compound  functional  remark  ideal work of separation [J/m^2]
Ir (001)/MoN (10−11) (δ-MoN type) interface  ML-r2SCAN+rVV10  this method failed a lab check  4.7
Ni(111) on TiSi-ended Ti5Si3(0001) (Mn5Si3 structure)  ML-r2SCAN+rVV10  this method failed a lab check  4.2
Ni (001)/TiSi-ended Ti<sub>5</sub>Si<sub>3</sub> (10−11) (Mn5Si3 type) interface  ML-r2SCAN+rVV10  this method failed a lab check  4.4
Cr (110)/NiSi<sub>2</sub> (111) (fluorite type) interface  ML-r2SCAN+rVV10  this method failed a lab check  3.5